Ag$_{10}$S$_{4}$Se$_{5}$Si$_{5}$Te$_{6}$ [No. 2]
functional: ML-r2SCAN meta-GGA
highest infrared-active longitudinal optical mode frequency: 532 cm⁻¹

Ge$_{5}$S$_{6}$ [No. 216]
functional: ML-r2SCAN+rVV10 and r2SCAN
highest infrared-active longitudinal optical mode frequency: 360 cm⁻¹

CsLaSb$_{2}$Zn [No. 36]
functional: ML-r2SCAN and r2SCAN+rVV10
highest infrared-active longitudinal optical mode frequency: 178 cm⁻¹

PSbSr$_{2}$Zn [No. 11]
functional: ML-r2SCAN+rVV10 and r2SCAN
highest infrared-active longitudinal optical mode frequency: 386 cm⁻¹

H$_{2}$O$_{12}$Se$_{4}$Sr$_{2}$Zn [No. 2]
functional: ML-r2SCAN and HSE06
highest infrared-active longitudinal optical mode frequency: 3324 cm⁻¹

BiNb$_{3}$O$_{24}$P$_{6}$ [No. 146]
functional: ML-r2SCAN meta-GGA
highest infrared-active longitudinal optical mode frequency: 1270 cm⁻¹

AgAsOTh [No. 129]
functional: ML-r2SCAN meta-GGA
highest infrared-active longitudinal optical mode frequency: 502 cm⁻¹

CsNa$_{3}$O$_{2}$ [No. 62]
functional: ML-r2SCAN meta-GGA
highest infrared-active longitudinal optical mode frequency: 449 cm⁻¹

Ra4Ca8Sb7As [P-3m1]
functional: ML-r2SCAN and r2SCAN+rVV10
highest infrared-active longitudinal optical mode frequency: 226 cm⁻¹

yttrium dioxycarbonate (Y$_{2}$O$_{2}$(CO$_{3}$)) [No. 63]
functional: ML-r2SCAN meta-GGA
highest infrared-active longitudinal optical mode frequency: 1633 cm⁻¹

NaPO3 [Pnma]
functional: ML-r2SCAN meta-GGA
highest infrared-active longitudinal optical mode frequency: 1350 cm⁻¹

Ag$_{2}$BaS$_{3}$SeSn [No. 146]
functional: ML-r2SCAN+rVV10 and r2SCAN
highest infrared-active longitudinal optical mode frequency: 367 cm⁻¹

Cd2TeSe [I-42d]
functional: ML-r2SCAN+rVV10 and r2SCAN
highest infrared-active longitudinal optical mode frequency: 193 cm⁻¹

Zn2SiS4 [I-42m]
functional: ML-r2SCAN meta-GGA
highest infrared-active longitudinal optical mode frequency: 548 cm⁻¹

Cu$_{2}$FeGa$_{3}$O$_{7}$ [No. 160]
functional: ML-r2SCAN+U and HSE06
highest infrared-active longitudinal optical mode frequency: 758 cm⁻¹

CuMgGaTe3 [Cm]
functional: ML-r2SCAN and r2SCAN+rVV10
highest infrared-active longitudinal optical mode frequency: 292 cm⁻¹